Machine-learning estimates, not calculations

surrogate HSE run on β-gallium oxide (C2/m), Ba_Ga-V_Ga finished: pair binding energy (Fermi level in the middle of the gap, positive means attraction) = 1.34 eV
ML-HSE run on zinc-blende aluminum arsenide (F-43m), N_As-Si_Al finished: pair binding energy ((N_As–Si_Al) (q = -1) from N_As (q = 0) + Si_Al (q = +1) + 2 e⁻, positive means attraction) = 0.51 eV
ML-estimated HSE run on tetragonal germanium dioxide (P42/mnm), boron hopping between interstitial positions, rutile, q = +3 finished: migration barrier = 0.98 eV
surrogate HSE run on zinc-blende Si0.5Ge0.5, Li_Ge-F_i, an ordered alloy (remark: shallow levels aren't counted) finished: (0/−) charge transition level above the VBM = 0.61 eV
ML-predicted HSE run on monoclinic zirconia, P_O-Re_Zr finished: pair binding energy ((P_O–Re_Zr) (q = +2) from P_O (q = 0) + Re_Zr (q = +2), positive means attraction) = 1.65 eV
surrogate HSE run on m-hafnium oxide, In_Hf-Te_O (remark: shallow levels aren't counted) finished: (+/−) charge transition level above the VBM = 2.25 eV
ML-estimated HSE run on monoclinic ordered Hf0.5Zr0.5O2 (Pc), La_Hf-V_Zr, an ordered alloy finished: pair binding energy ((La_Hf–V_Zr) (q = -2) from La_Hf (q = -1) + V_Zr (q = -1), positive means attraction) = 0.66 eV
ML-predicted HSE run on anatase titanium dioxide (I41/amd), In_Ti-V_Ti finished: pair binding energy ((In_Ti–V_Ti) (q = -5) from In_Ti (q = -1) + V_Ti (q = -4), positive means attraction) = -0.22 eV
ML-predicted HSE run on α-gallium nitride, O_N-Ga_i finished: pair binding energy (Fermi level at the conduction band minimum, positive means attraction) = 0.82 eV
surrogate HSE run on bixbyite In2O3 (Ia-3), Te on O's site next to interstitial H finished: pair binding energy ((Te_O–H_i) (q = +5) from Te_O (q = +4) + H_i (q = +1), positive means attraction) = -0.94 eV
estimated HSE run on 4H-silicon carbide, Ge_C-H_i finished: pair binding energy (neutral defects, positive means attraction) = 0.36 eV
ML-r²SCAN run on rhombohedral alumina (R-3c), gold hopping between interstitial positions, corundum, q = +2 finished: migration barrier = 1.93 eV
ML-HSE run on Cu2O (Pn-3m), N on O's site next to a vacancy of O (remark: shallow levels aren't counted) finished: (+/0) charge transition level below the CBM = 1.83 eV
ML-estimated HSE run on cassiterite (tin dioxide), Ca_Sn-H_i (remark: shallow levels aren't counted) finished: (+/0) charge transition level above the VBM = 0.59 eV
estimated r²SCAN run on cubic nickel (Fm-3m), migration of the Lu_Ni–V_Ni pair, fcc finished: migration barrier = 1.53 eV
ML-estimated HSE run on 2H-aluminum nitride, Be_Al-Si_N (remark: shallow levels aren't counted) finished: (+/0) charge transition level above the VBM = 1.93 eV